Machine-learning estimates, not calculations

{"formula": "β-Si3N4", "sg": "P63/m", "case": "Ga on N's site next to Li on Si's site", "xc": "ML-estimated DFT-HSE06", "binding energy (positive if they attract) (Fermi level at the conduction band's bottom) [eV]": -2.13}
{"formula": "θ-Al2O3", "sg": "C2/m", "case": "Be-for-Al substitution adjacent to a P-for-Al substitution", "xc": "ML-estimated DFT-HSE06", "binding energy (positive if they attract) (Be_Al(-1) + P_Al(+2) → Be_Al–P_Al(+1)) [eV]": 1.2}
{"formula": "diamond-cubic Ge", "sg": "Fd-3m", "case": "Pd on Ge's site next to Pd on Ge's site", "xc": "ML-estimated DFT-HSE06", "binding energy (positive if they attract) (Fermi level at the conduction band's bottom) [eV]": 0.66}
{"formula": "wurtzite GaN", "sg": "P63mc", "case": "Li on Ga's site next to Sn on Ga's site", "xc": "ML-estimated DFT-HSE06", "binding energy (positive if they attract) (Li_Ga(-1) + Sn_Ga(+1) → Li_Ga–Sn_Ga(0)) [eV]": 0.63}
{"formula": "2H-WSe2", "case": "Na-for-W substitution adjacent to a Nb-for-W substitution", "xc": "surrogate DFT-HSE06", "binding energy (positive if they attract) (Na_W(0) + Nb_W(-1) → Na_W–Nb_W(-1)) [eV]": 0.31}
{"formula": "CuAu-type In0.5Ga0.5As", "case": "K interstitial defect adjacent to a Li interstitial defect, atomically ordered alloy", "xc": "ML-DFT-HSE06", "binding energy (positive if they attract) (Fermi level at the valence band's top) [eV]": -0.23}
{"formula": "HfO2", "sg": "Pca21", "case": "F on O's site next to La on Hf's site", "xc": "ML-estimated DFT-HSE06", "binding energy (positive if they attract) (F_O(+1) + La_Hf(-1) → F_O–La_Hf(0)) [eV]": 0.44}
{"formula": "h-BN", "sg": "P63/mmc", "case": "K-for-B substitution adjacent to antisite N on the B sublattice", "xc": "ML-DFT-HSE06", "binding energy (positive if they attract) (K_B(0) + N_B(+1) → K_B–N_B(+1)) [eV]": 2.58}